Values estimated by a neural network for known or invented materials (not simulated directly):

[ML-DFT (r2SCAN)] Pt in P63/mmc, dilute Ir solute: heat of solution with respect to the pure elemental solute = 0.08 eV
[ML-hybrid DFT (HSE06)] CuYSe2 in No. 12, Mg-on-Y substitution (Mg_Y) (remark: further charges may be stable): (1-/0) level relative to the valence band maximum = 0.01 eV
[ML-DFT (r2SCAN)] YCr5 in P6/mmm, (21-31) surface: WF = 3.63 eV
[ML-DFT (r2SCAN)] BeH4P2O6 in P21/c: electron band mass = 2.9 m_0
[ML-DFT (r2SCAN)] Ga8Au3Y3 in No. 12: free-carrier plasma frequency = 3.43 eV
[ML-RPBE] Si2Te3 in No. 194, (10-13) surface: Ead of N using RPBE = 0.35 eV
[ML-DFT (r2SCAN)] Ir in No. 225, Co at infinite dilution: heat of solution with respect to the pure elemental solute = 0.12 eV
[ML-DFT (r2SCAN)] ZrNi2Si2/Ga2AsSb (001) contact: energy per unit interface area = 1.00 J m⁻²
[ML-r²SCAN with HSE06 band edges] Li2CdSnS4 in Pmn21, N on S's site, in the growth that favours it most (remark: further charges may be stable): defect formation energy with EF halfway between the VBM and CBM = 3.36 eV
[ML-HSE06 with spin–orbit coupling] In0.3125Ga0.6875As0.75Sb0.25/In0.0625Al0.5625Ga0.375As0.375Sb0.625 heterostructure, strained to GaAs (001) (remark: this method failed a lab check): conduction band offset Ec(In0.0625Al0.5625Ga0.375As0.375Sb0.625) − Ec(In0.3125Ga0.6875As0.75Sb0.25) = 0.40 eV
[ML-r²SCAN+rVV10 with HSE06 band edges] film of Ba3V2O8 (01-12) [R-3m] on BaTe2 (112) [I4/mcm]: valence band offset Ev(Ba3V2O8) − Ev(BaTe2) = -3.69 eV
[ML-DFT (r2SCAN)] InCu2B2 in No. 139, (105) surface: surface energy σ = 0.97 J m⁻²
[ML-r²SCAN with HSE06 band edges] PtTiGe in No. 216, Nb-on-Ge substitution (Nb_Ge), in the growth that favours it most (remark: further charges may be stable): defect formation energy with EF halfway between the VBM and CBM = 1.87 eV
[ML-hybrid DFT (HSE06)] NdP5O14 in No. 14, Nd vacancy (V_Nd) (remark: further charges may be stable; 4f levels left out): (0/1+) level relative to the valence band maximum = 1.16 eV
[ML-HSE06 with spin–orbit coupling] Al0.25Ga0.75N/In0.25Al0.375Ga0.375N on GaN(10−10) (remark: this method failed a lab check): conduction band offset Ec(In0.25Al0.375Ga0.375N) − Ec(Al0.25Ga0.75N) = -0.48 eV
[ML-r²SCAN+rVV10 with HSE06 band edges] film of Ag4SiO4 (111) [P42/n] on Te3SeO8 (001) [P-1]: valence band offset Ev(Ag4SiO4) − Ev(Te3SeO8) = 1.03 eV